Machine-learning estimates, not calculations

monoclinic ZrO₂, Ti-Nb pair (Ti_Zr–Nb_Zr); ML-predicted HSE06; association energy for E_F at midgap (isolated defects minus complex): 0.09 eV
corundum (Al₂O₃), Zr-P pair (Zr_Al–P_Al); ML-predicted HSE06; association energy for P_Al²⁺ + Zr_Al¹⁺ -> (P_Al-Zr_Al)³⁺ (isolated defects minus complex): -0.55 eV